Values estimated by a neural network for real and hypothetical materials (not calculations)

With ML-DFT (r2SCAN), we obtain for GaIr3B2 (P6/mmm) a rms Fermi velocity of 6.72 ×10⁵ m/s.
Calculations on rhombohedral SrNi2Ir (No. 166) with ML-DFT (r2SCAN) yield a rms Fermi velocity of 2.21 ×10⁵ m/s.
Calculations on monoclinic Pt6Au3Ga (No. 11) with ML-DFT (r2SCAN) yield a rms Fermi velocity of 3.52 ×10⁵ m/s.
Calculations on monoclinic ZrNb3As (No. 12) with ML-DFT (r2SCAN) yield a rms Fermi velocity of 2.92 ×10⁵ m/s.
Calculations on hexagonal PtCuZn3As2 (No. 194) with ML-DFT (r2SCAN) yield a rms Fermi velocity of 7.31 ×10⁵ m/s.
With ML-DFT (r2SCAN), we obtain for La6C2TeSe3 (C2/m) a rms Fermi velocity of 4.45 ×10⁵ m/s.
With ML-DFT (r2SCAN), we obtain for hexagonal LaMgGa (No. 189) a rms Fermi velocity of 3.25 ×10⁵ m/s.
With ML-DFT (r2SCAN), we obtain for YCr4Al8 (P42/mnm) a rms Fermi velocity of 2.58 ×10⁵ m/s.